Surrogate-model predictions

A Cu–Mn defect pair (Cu(i)–Mn(i)) in wurtzite gallium nitride was studied in ML-estimated HSE, where its pair binding energy ((Cu(i)-Mn(i))^3+ from Cu(i)^+ + Mn(i)^2+, energy released on pairing) equals -0.42 eV.

A Ti–Co defect pair (Ti(Al)–Co(i)) in alpha-alumina (R-3c) was studied in ML-HSE, where its pair binding energy ((Ti(Al)-Co(i))^2+ from Ti(Al)^+ + Co(i)^+, energy released on pairing) equals -0.18 eV.

Within ML-HSE, a La–O defect pair (La(Hf)–O(i)) in hafnium oxide (HfO2) (Pca21) is found to have a pair binding energy ((La(Hf)-O(i))^3- from La(Hf)^- + O(i)^2-, energy released on pairing) of 0.37 eV.

An As–Be defect pair (AsSi–BeSi) in zinc-blende silicon carbide was studied in ML-HSE, where its pair binding energy ((As(Si)-Be(Si))^0 from As(Si)^+ + Be(Si)^-, energy released on pairing) equals 0.54 eV.

An As–Ca defect pair (AsGa–CaGa) in monoclinic gallium oxide was studied in ML-HSE, where its pair binding energy ((As(Ga)-Ca(Ga))^+ from As(Ga)^2+ + Ca(Ga)^-, energy released on pairing) equals 1.06 eV.

A N–Sb defect pair (NC–SbC) in diamond (carbon) was studied in ML-HSE, where its pair binding energy ((N(C)-Sb(C))^0 from N(C)^- + Sb(C)^+, energy released on pairing) equals 2.82 eV.